Estimated by a model fitted to DFT

{"formula": "monoclinic ZrO2", "sg": "P21/c", "case": "In on Zr's site next to Sr on Zr's site", "xc": "ML-predicted HSE06", "binding energy (positive if they attract) (In_Zr(0) + Sr_Zr(0) → In_Zr–Sr_Zr(0)) [eV]": 0.85}
{"formula": "zinc-blende carborundum", "case": "tellurium–gallium defect pair (Te_Si–Ga_C)", "xc": "surrogate HSE06", "binding energy (positive if they attract) (Ga_C(-1) + Te_Si(+2) → Ga_C–Te_Si(+1)) [eV]": 1.47}
{"formula": "wurtzite aluminium nitride", "sg": "P6₃mc", "case": "vacancy–phosphorus defect pair (v_N–P_Al)", "xc": "surrogate HSE06", "binding energy (positive if they attract) (Fermi level at the conduction band's bottom) [eV]": 2.57}
{"formula": "Ga2O3", "sg": "C2/m", "case": "Sn migration by the interstitial mechanism, β-phase, charge 0", "xc": "estimated r2SCAN", "migration barrier [eV]": 0.6}